Estimates for ideal, clean interfaces

ML-estimated r2SCAN+rVV10 gives Fd-3m SrPd2(100) on Pnma PdSi(011) a work of separation of 2.77 J m⁻².
ML-estimated r2SCAN+rVV10 gives the cubic PaN(111)/hexagonal Ta2AlC(0001) interface a work of separation of 4.32 J m⁻².
ML-estimated r2SCAN+rVV10 gives the orthorhombic BiTi8O7(010)/tetragonal CuPN2(110) interface (remark: this method failed a lab check: work of separation) a work of separation of 2.27 J m⁻².
ML-estimated r2SCAN+rVV10 predicts that the cubic Pd(100)/monoclinic Hf2Te(001) interface has a work of separation of 2.85 J m⁻².
ML-estimated r2SCAN+rVV10 predicts that the monoclinic Ta2Se3(10-1)/hexagonal RhTe(10-11) interface has a work of separation of 0.82 J m⁻².
ML-estimated r2SCAN+rVV10 predicts that the cubic InTe(110)/tetragonal AgInSe2(101) interface (remark: this method failed a lab check: work of separation) has a work of separation of 0.5 J m⁻².
ML-estimated r2SCAN+rVV10 predicts that R-3 Ba2BiSbO6(11-20) on P-3m1 TiS2(0001) has a work of separation of 0.35 J m⁻².
ML-estimated r2SCAN+rVV10 gives the cubic Co(111)/orthorhombic K2SO4(001) interface (remark: this method failed a lab check: work of separation) a work of separation of 0.3 J m⁻².
ML-estimated r2SCAN+rVV10 predicts that the monoclinic NbAs2(001)/tetragonal CuGaSe2(101) interface (remark: this method failed a lab check: work of separation) has a work of separation of 1.52 J m⁻².
ML-estimated r2SCAN+rVV10 predicts that the cubic LaCd(111)/cubic VRh3(110) interface has a work of separation of 4 J m⁻².
ML-estimated r2SCAN+rVV10 gives the hexagonal NbGe2(0001)/tetragonal BaSe3(100) interface (remark: this method failed a lab check: work of separation) a work of separation of 1.56 J m⁻².
ML-estimated r2SCAN+rVV10 predicts that the tetragonal ZrH2(101)/cubic CeO2(111) interface (remark: this method failed a lab check: work of separation) has a work of separation of 1.74 J m⁻².
ML-estimated r2SCAN+rVV10 predicts that the hexagonal LaGa2(0001)/hexagonal Zr(10-11) interface has a work of separation of 3.12 J m⁻².
ML-estimated r2SCAN+rVV10 gives the hexagonal Ti3Al(0001)/cubic YZn(111) interface a work of separation of 2.94 J m⁻².
ML-estimated r2SCAN+rVV10 predicts that a Pd(111)/Co2Si-type Ni2Si(210) stack (remark: this method has passed no lab check, and failed one on pairs that react) has a work of separation of 4.04 J m⁻².
ML-estimated r2SCAN+rVV10 gives a Rh(001)/TiSi-terminated Mn5Si3-type Ti5Si3(10−11) stack (remark: this method has passed no lab check, and failed one on pairs that react) a work of separation of 5.57 J m⁻².
ML-estimated r2SCAN+rVV10 gives a Zr(0001)/FeB-type ZrSi(210) stack (remark: this method has passed no lab check, and failed one on pairs that react) a work of separation of 3.59 J m⁻².
ML-estimated r2SCAN+rVV10 gives the cubic PrCd(100)/orthorhombic YSi(111) interface a work of separation of 1.83 J m⁻².
ML-estimated r2SCAN+rVV10 gives the tetragonal RbAlF4(001)/orthorhombic Cs2Se3(010) interface a work of separation of 0.24 J m⁻².
ML-estimated r2SCAN+rVV10 predicts that a Fe(110)/β-YF3-type YF3(001) stack (remark: this method failed a lab check: a work of adhesion's change between two substrates) has a work of separation of 0.92 J m⁻².
ML-estimated r2SCAN+rVV10 predicts that the cubic InTe(111)/tetragonal WSi2(110) interface has a work of separation of 1.88 J m⁻².
ML-estimated r2SCAN+rVV10 predicts that the orthorhombic Ag3AsS4(110)/hexagonal GaN(10-10) interface has a work of separation of 0.93 J m⁻².
ML-estimated r2SCAN+rVV10 predicts that the hexagonal MnAs(10-10)/cubic AuZn(110) interface has a work of separation of 1.42 J m⁻².
ML-estimated r2SCAN+rVV10 gives the hexagonal Na3P(0001)/rhombohedral Ga2O3(0001) interface a work of separation of 2.37 J m⁻².